Machine-learning estimates, not calculations

Q: What does surrogate HSE06 give for Ge on Ga's site next to interstitial Fe in zinc-blende GaAs [F-43m]?
A: The complex binding energy with E_F at the conduction band's bottom is 0.02 eV.